Machine-learning estimates, not calculations

film of TbZn(111) on ZrRu(100)
functional: estimated r2SCAN+rVV10
work per unit area to separate the interface into two free surfaces: 4.03 J/m^2

film of Sr3SnO(100) on ZrTe(10-10)
functional: estimated r2SCAN+rVV10
work per unit area to separate the interface into two free surfaces: 1.2 J/m^2

film of Ta2C(0001) on CaAgP(10-10)
functional: estimated r2SCAN+rVV10
remark: this method failed a lab check: work of separation
work per unit area to separate the interface into two free surfaces: 3.37 J/m^2

Cu(111) on IrO2(100) (rutile structure)
functional: estimated r2SCAN+rVV10
remark: this method has passed no lab check, and failed one on pairs that react
reversible work per unit area to separate the interface into two free surfaces: 2.59 J/m^2

film of MgF2(100) on CuRhO2(01-12)
functional: estimated r2SCAN+rVV10
work per unit area to separate the interface into two free surfaces: 0.85 J/m^2

film of Pt(111) on NbGe2(10-11)
functional: estimated r2SCAN+rVV10
work per unit area to separate the interface into two free surfaces: 3.88 J/m^2

Pm-3n V3Sb(111) on P63/mmc Ru(10-10)
functional: estimated r2SCAN+rVV10
work per unit area to separate the interface into two free surfaces: 5.22 J/m^2

film of Ni3Sn4(100) on Ta4AlC3(0001)
functional: estimated r2SCAN+rVV10
work per unit area to separate the interface into two free surfaces: 3.6 J/m^2

film of Hf3Te2(001) on body-centered cubic W(110)
functional: estimated r2SCAN+rVV10
work per unit area to separate the interface into two free surfaces: 1.45 J/m^2

film of Ni3Ge(100) on Ba2ZnSb2(010)
functional: estimated r2SCAN+rVV10
remark: this method failed a lab check: work of separation
work per unit area to separate the interface into two free surfaces: 2.08 J/m^2

film of RbGeI3(110) on BiInO3(010)
functional: estimated r2SCAN+rVV10
work per unit area to separate the interface into two free surfaces: 0.44 J/m^2

film of LaOF(100) on Na3AgO2(110)
functional: estimated r2SCAN+rVV10
work per unit area to separate the interface into two free surfaces: 1.29 J/m^2

In(101) on rock salt-type TiC(001)
functional: estimated r2SCAN+rVV10
remark: this method has passed no lab check, and failed one on pairs that react
reversible work per unit area to separate the interface into two free surfaces: 1.45 J/m^2

film of Zr(10-11) on KAs(010)
functional: estimated r2SCAN+rVV10
remark: this method failed a lab check: work of separation
work per unit area to separate the interface into two free surfaces: 1.49 J/m^2

film of PbF2(111) on AlSb(110)
functional: estimated r2SCAN+rVV10
work per unit area to separate the interface into two free surfaces: 0.97 J/m^2

film of hexagonal CdS(10-10) on CsICl2(01-12)
functional: estimated r2SCAN+rVV10
work per unit area to separate the interface into two free surfaces: 0.24 J/m^2

film of WN(10-10) on SrTiO3(100)
functional: estimated r2SCAN+rVV10
remark: this method failed a lab check: work of separation
work per unit area to separate the interface into two free surfaces: 1.25 J/m^2

film of ErMg(110) on Rh(110)
functional: estimated r2SCAN+rVV10
work per unit area to separate the interface into two free surfaces: 4.65 J/m^2

film of ErSb(100) on NaErS2(10-14)
functional: estimated r2SCAN+rVV10
remark: this method failed a lab check: work of separation
work per unit area to separate the interface into two free surfaces: 0.57 J/m^2

film of Ni3Se2(10-11) on Pt(110)
functional: estimated r2SCAN+rVV10
work per unit area to separate the interface into two free surfaces: 2.45 J/m^2

film of FeNi3(111) on MgNb2O6(100)
functional: estimated r2SCAN+rVV10
remark: this method failed a lab check: work of separation
work per unit area to separate the interface into two free surfaces: 0.81 J/m^2

Cr(110) on scheelite-type PbWO4(001)
functional: estimated r2SCAN+rVV10
remark: this method failed a lab check: a work of adhesion's change between two substrates
reversible work per unit area to separate the interface into two free surfaces: 1.73 J/m^2

film of TaAs2(20-1) on Au(111)
functional: estimated r2SCAN+rVV10
work per unit area to separate the interface into two free surfaces: 1.83 J/m^2

P63/mmc InGaO3(10-12) on Pnma YScO3(001)
functional: estimated r2SCAN+rVV10
work per unit area to separate the interface into two free surfaces: 2.39 J/m^2

film of ZrRu(100) on Ni3S2(10-11)
functional: estimated r2SCAN+rVV10
work per unit area to separate the interface into two free surfaces: 3.45 J/m^2

film of rock-salt NbN(100) on VB2(10-12)
functional: estimated r2SCAN+rVV10
work per unit area to separate the interface into two free surfaces: 4.41 J/m^2

film of HgIn(10-14) on AcOCl(001)
functional: estimated r2SCAN+rVV10
remark: this method failed a lab check: work of separation
work per unit area to separate the interface into two free surfaces: 0.31 J/m^2

film of ScNiBi(110) on K3Sb(10-10)
functional: estimated r2SCAN+rVV10
work per unit area to separate the interface into two free surfaces: 0.63 J/m^2

film of SiC2N4(110) on MgSe2(110)
functional: estimated r2SCAN+rVV10
work per unit area to separate the interface into two free surfaces: 0.71 J/m^2

P6/mmm MgB2(10-10) on Fm-3m TiC(100)
functional: estimated r2SCAN+rVV10
work per unit area to separate the interface into two free surfaces: 4.54 J/m^2

film of VB(111) on CuAl(11-2)
functional: estimated r2SCAN+rVV10
work per unit area to separate the interface into two free surfaces: 3.34 J/m^2

film of CrO2(100) on GeSb2Te4(0001)
functional: estimated r2SCAN+rVV10
remark: this method failed a lab check: work of separation
work per unit area to separate the interface into two free surfaces: 0.59 J/m^2